These calculated values have been blurred a little, so none is exact

Task: estimate the approximate HSE06 result for the nearest-neighbour configuration of a single C atom replacing O and C on the O sublattice in HfO2 (space group Pca21) (remark: a level of C_O–C_O may be missing).
Answer: energy of the -2/-4 transition above the valence band top 4.82 eV

Q: What does approximate HSE06 give for the C_O-La_Zr complex in Hf0.5Zr0.5O2 in hafnia's polar orthorhombic form, with Hf and Zr in alternate (001) planes?
A: The binding energy (positive if they attract) (C_O(+1) + La_Zr(-1) → C_O–La_Zr(0)) is 1.04 eV.